* TbP2B2C (I4/mmm, No. 139): ML-r²SCAN (remark: 4f levels left out) predicted band gap 0.0 eV
* ScLa4Ga2 (P21/m, No. 11): ML-r²SCAN predicted band gap 0.0 eV
* Sr2YCu2MnO7 (Ima2, No. 46): ML-r²SCAN+U+rVV10 predicted band gap 0.7 eV
* Be7Zr2C3 (P63mc): ML-r²SCANh predicted band gap 0.0 eV
* VCrFe2AgPt2 (P2/m, No. 10): ML-r²SCAN predicted band gap 0.0 eV
* Y2Ir4GaGe3 (Cmmm): ML-r²SCAN predicted band gap 0.0 eV
* Ge3V10O16 (P1, No. 1): ML-r²SCAN+U predicted band gap 0.6 eV
* NbTiAl2 (P4/mmm, No. 123): ML-r²SCAN predicted band gap 0.0 eV
* CuAu2Zn (P4/mmm, No. 123): ML-r²SCAN predicted band gap 0.0 eV
* Ba24Zr5ReO36 (P-3): ML-r²SCAN predicted band gap 1.3 eV
* Pa2ScN3 (P3m1, No. 156): ML-r²SCAN predicted band gap 0.0 eV
* Cd3ZnCl8 (I-4m2, No. 119): ML-r²SCAN+rVV10 predicted band gap 3.8 eV
* CaFe2(SO3)4 (P1, No. 1): ML-r²SCAN+U predicted band gap 2.3 eV
* strontium metavanadate (SrV2O6) (P-4m2, No. 115): ML-r²SCAN+U predicted band gap 2.5 eV
* Ba3FeAs2O9 (Ama2): ML-r²SCAN predicted band gap 0.9 eV
* Zn2SnF6 (P-31m): ML-r²SCAN predicted band gap 3.7 eV